crystal  symmetry  case  theory  remark  result
monoclinic gadolinium pyrosilicate (Gd2Si2O7)  P21/m  -  ML-r2SCAN  -  incompressibility 121 GPa
CoRh2Pt  I-4m2  -  ML-r2SCAN  -  incompressibility 251 GPa
monoclinic ordered C2Li6.5Na2.5O8P  C2/c  -  ML-r²SCAN+rVV10  -  valence-band hole effective mass 16.7 m_0
monoclinic Ba2Te3O10(2 0 -1) surface  C2/m  from the bulk band edges  ML-HSE06  -  E_vac − E_VBM 6.08 eV
orthorhombic Al2HfO5(0 1 0) surface  Pbam  -  ML-r²SCAN+U  -  surface energy γ 1.52 J m-2
tetragonal Be9Zn16Cd4Hg3Se32  P-4  -  ML-r²SCAN+rVV10  -  estimated band-gap energy 1.78 eV
stack with a mixed oxide of dysprosium (50%) and tantalum (50%) between amorphous SiO2 and amorphous HfO2 at a coverage of 10.9×10¹⁴ cations/cm²  -  -  ML-r2SCAN  a learned potential made the glass; this method failed a lab check; the HfO2 is largely crystalline  threshold voltage shift -0.175 V
In2O3 (110) (bixbyite structure) with a Cu3Au (111) overlayer  -  -  ML-r²SCAN+rVV10  this method failed a lab check  interfacial cleavage energy 1.48 J m-2